Surrogate-model predictions for possibly hypothetical materials

ML-HSE06 gives amorphous Al34Si33Sc27Mg6 oxynitride with 13% N (remark: a learned potential made the glass) a predicted band gap Eg including band-tail states of 4.59 eV.
ML-r²SCAN with HSE06's shift predicts that a-Te75In25 (remark: a learned potential made the glass; this method failed a lab check) has a predicted Tauc optical gap of 0.79 eV.
ML-r2SCAN gives a W2TcCo(110) slab (Fm-3m, #225) an electron work function of 4.81 eV.
ML-r²SCAN with HSE06 band edges predicts that the AlGaN2 (0001)–Sn4As3 interface (remark: this method failed a lab check) has an Ec − EF at the interface of 1.33 eV.
ML-r²SCAN+rVV10 with HSE06 band edges gives the HfSi (001)/Hf2N2S (01-11) contact (remark: this method failed a lab check) an Ec − EF at the interface of 0.28 eV.
ML-r²SCAN+rVV10 with HSE06 band edges predicts that the RbF (100)/TiO2 (100) [P4_2/mnm] heterojunction, coincidence cell 2 has a valence band discontinuity ΔEv (positive if higher in RbF) of 0.76 eV.
ML-r2SCAN gives Cr9Si2Sb3Mo4N6 (P-6m2, #187) a G-modulus of 73 GPa.
ML-r2SCAN gives Cu in dilute solid solution in fcc Rh a dissolution energy from the elemental solute of 0.30 eV.
ML-r²SCAN with HSE06 band edges gives the InGaAs2 (001)–TiTe interface (remark: this method failed a lab check) an Ec − EF at the interface of -0.17 eV.
ML-r²SCAN+rVV10 with HSE06 band edges gives Ir(111) on Ta2O5(110) (B-type pentoxide structure) an Ec − EF at the interface of 2.27 eV.
ML-r2SCAN predicts that Y8Fe9Co6Ge6Pt4 (Immm, #71) has a formation enthalpy of -0.54 eV/atom.
ML-r²SCAN+rVV10 gives BaHo2Te4 (Pnma, #62) a G-modulus of 23.7 GPa.
ML-r2SCAN predicts that the AlAs (001)–ErPt2 interface has an interface energy of 0.44 J/m2.
ML-r2SCAN predicts that the (100) surface of TaNbIr6 (P4/mmm) has an electron work function of 4.76 eV.
ML-r²SCAN with HSE06 band edges predicts that NbNi3 on β-Ga2O3(001) (remark: this method failed a lab check) has an Ec − EF at the interface of 0.36 eV.
ML-r2SCAN predicts that a CsLi2TlTiO4(100) slab (Pbam, #55) has a ΔE_ads(CH3) at the r²SCAN level of 1.31 eV.